Surrogate-model predictions for known or invented materials (not first-principles results):

Q: What does ML-DFT-r2SCAN give for crystalline W$_{3}$TaC$_{4}$ in contact with a-Al$_{2}$O$_{3}$ (remark: a learned potential made the glass; this method failed a lab check)?
A: The effective gate work function φ$_{m}$,eff is 4.0 eV.

Q: What does ML-DFT-r2SCAN give for crystalline Sn$_{3}$MoN$_{4}$ in contact with a-HfSiO$_{4}$, interfacial oxygen 2 nm⁻² (remark: a learned potential made the glass; this method failed a lab check)?
A: The effective gate work function φ$_{m}$,eff is 4.5 eV.

Task: estimate the ML-DFT-r2SCAN result for largely disordered Ca$_{3}$Ni in contact with a-HfSiO$_{4}$, interfacial oxygen 4.5 nm⁻² (remark: a learned potential made the glass; this method failed a lab check).
Answer: effective gate work function φ$_{m}$,eff 3.7 eV

Task: estimate the ML-DFT-r2SCAN result for Rh$_{3}$Si in contact with a-HfO$_{2}$ (remark: a learned potential made the glass; this method failed a lab check).
Answer: effective gate work function φ$_{m}$,eff 4.5 eV

Task: estimate the ML-DFT-r2SCAN result for Ti3Re on amorphous HfSiO4 (remark: a learned potential made the glass; this method failed a lab check).
Answer: effective gate work function φ$_{m}$,eff 3.9 eV

Q: What does ML-DFT-r2SCAN give for TcCd in contact with a-ZrO$_{2}$ (remark: a learned potential made the glass; this method failed a lab check)?
A: The effective gate work function φ$_{m}$,eff is 3.9 eV.

Q: What does ML-DFT-r2SCAN give for CaMn in contact with a-ZrO$_{2}$ (remark: a learned potential made the glass; this method failed a lab check)?
A: The effective gate work function φ$_{m}$,eff is 3.5 eV.

Task: estimate the ML-DFT-r2SCAN result for Cr3Rh on amorphous HfO2 (remark: a learned potential made the glass; this method failed a lab check).
Answer: effective gate work function φ$_{m}$,eff 4.1 eV

Task: estimate the ML-DFT-r2SCAN result for crystalline IrTa in contact with a-Al$_{2}$O$_{3}$ (remark: a learned potential made the glass; this method failed a lab check).
Answer: effective gate work function φ$_{m}$,eff 4.4 eV

Q: What does ML-DFT-r2SCAN give for Zn$_{3}$Mn in contact with a-SiO$_{2}$ (remark: a learned potential made the glass; this method failed a lab check)?
A: The effective gate work function φ$_{m}$,eff is 4.0 eV.

Task: estimate the ML-DFT-r2SCAN result for BeHf in contact with a-SiO$_{2}$ (remark: a learned potential made the glass; this method failed a lab check).
Answer: effective gate work function φ$_{m}$,eff 3.7 eV

Q: What does ML-DFT-r2SCAN give for Be$_{3}$Ti in contact with a-HfO$_{2}$ (remark: a learned potential made the glass; this method failed a lab check)?
A: The effective gate work function φ$_{m}$,eff is 3.6 eV.

Task: estimate the ML-DFT-r2SCAN result for crystalline NbPt on amorphous HfSiO4 (remark: a learned potential made the glass; this method failed a lab check).
Answer: effective gate work function φ$_{m}$,eff 4.5 eV

Task: estimate the ML-DFT-r2SCAN result for crystalline Hf$_{3}$Ta in contact with a-Al$_{2}$O$_{3}$ (remark: a learned potential made the glass; this method failed a lab check).
Answer: effective gate work function φ$_{m}$,eff 3.7 eV

Task: estimate the ML-DFT-r2SCAN result for crystalline copper in contact with a-ZrO$_{2}$, interfacial oxygen 2 nm⁻² (remark: a learned potential made the glass; this method failed a lab check).
Answer: effective gate work function φ$_{m}$,eff 4.8 eV

Task: estimate the ML-DFT-r2SCAN result for La$_{3}$Ti in contact with a-HfO$_{2}$, interfacial oxygen 7 nm⁻² (remark: a learned potential made the glass; this method failed a lab check).
Answer: effective gate work function φ$_{m}$,eff 3.3 eV